AgH4C5Br3O5 [P-1] | ML-r2SCAN+rVV10 | universal anisotropy index 3.3